Machine-learning estimates, not calculations

Q: What does surrogate DFT-HSE06 give for C on N's site next to Fe on B's site in h-BN (P63/mmc)?
A: The binding energy of the complex for C(N)[−] + Fe(B)[0] ⇌ (C(N)-Fe(B))[−] (isolated defects minus complex) is 0.62 eV.

Q: What does estimated DFT-HSE06 give for an Ag substitutional on Si complexed with a C vacancy in 4H-carborundum (P63mc)?
A: The binding energy of the complex for Ag(Si)[2−] + V(C)[+] ⇌ (Ag(Si)-V(C))[−] (isolated defects minus complex) is 4.56 eV.

Task: estimate the ML-estimated DFT-HSE06 result for As on C's site next to Ga on C's site in C (Fd-3m).
Answer: binding energy of the complex for As(C)[+] + Ga(C)[+] ⇌ (As(C)-Ga(C))[2+] (isolated defects minus complex) 0.09 eV

Task: estimate the ML-estimated DFT-HSE06 result for an As substitutional on O complexed with an interstitial H atom in cubic scandium sesquioxide (Ia-3).
Answer: binding energy of the complex for As(O)[−] + H(i)[−] ⇌ (As(O)-H(i))[2−] (isolated defects minus complex) 0.02 eV

Task: estimate the surrogate DFT-HSE06 result for Zr on Ge's site next to interstitial Fe in rutile GeO2 (P42/mnm).
Answer: binding energy of the complex for E_F at midgap (isolated defects minus complex) 0.28 eV

Q: What does surrogate DFT-HSE06 give for a C substitutional on In complexed with a Si substitutional on As in CuAu-I ordered InGaAs2 (P-4m2) (modeled as an ordered alloy)?
A: The binding energy of the complex for E_F at midgap (isolated defects minus complex) is 0.84 eV.

Q: What does ML-DFT-HSE06 give for a Ta substitutional on Al complexed with an interstitial Cu atom in corundum (aluminum(III) oxide)?
A: The binding energy of the complex for neutral defects (isolated defects minus complex) is 2.1 eV.

Task: estimate the ML-DFT-HSE06 result for Cl on As's site next to Se on As's site in zinc-blende GaAs (F-43m).
Answer: binding energy of the complex for Cl(As)[2+] + Se(As)[+] ⇌ (Cl(As)-Se(As))[3+] (isolated defects minus complex) -0.48 eV